Machine-learning estimates, not calculations

With estimated r²SCAN+rVV10, we obtain for P63/mmc AuSn(0001) on Pnnm RuSb2(010) (remark: this method failed a lab check: work of separation) a work of separation of 1.4 J/m2.
Calculations on hexagonal MoN(10-10) covered by tetragonal NbAs(001) with estimated r²SCAN+rVV10 yield a work of separation of 3.7 J/m2.
Calculations on P-6m2 NbN(10-10) on P4/mmm TiAl(101) with estimated r²SCAN+rVV10 yield a work of separation of 3.2 J/m2.
With estimated r²SCAN+rVV10, we obtain for cubic Co2MnGa(100) covered by α-Po(100) a work of separation of 2 J/m2.
With estimated r²SCAN+rVV10, we obtain for wurtz-stannite Cu2MgSiS4(010) covered by hexagonal CaAgAs(10-10) a work of separation of 0.9 J/m2.
Calculations on fcc Pt(111) covered by AuCu3-type TmIn3(100) with estimated r²SCAN+rVV10 yield a work of separation of 4 J/m2.
Calculations on tetragonal Ta3B2(100) covered by tetragonal TiAl(110) with estimated r²SCAN+rVV10 yield a work of separation of 4 J/m2.
With estimated r²SCAN+rVV10, we obtain for P-3m1 HfTe2(0001) on Pnma PdSi(111) a work of separation of 0.9 J/m2.
With estimated r²SCAN+rVV10, we obtain for orthorhombic PtGe2(110) covered by cubic ZrIr3(100) a work of separation of 3.9 J/m2.
Calculations on α-Ti2Se(100) covered by fcc Co(100) with estimated r²SCAN+rVV10 yield a work of separation of 4.2 J/m2.
Calculations on α-Ta(110) covered by cubic TiRu(100) with estimated r²SCAN+rVV10 yield a work of separation of 5.3 J/m2.
With estimated r²SCAN+rVV10, we obtain for orthorhombic InGaN2(100) [wurtzite (11-20)] covered by cubic RuS2(100) a work of separation of 2.5 J/m2.